Rough figures, taken from calculations and perturbed at random

## polar orthorhombic HfO2, N on O's site next to N on O's site
approximate HSE06 results
remark: N_O–N_O(+4) may not be converged
+4/+3 level relative to the VBM: 1.56 eV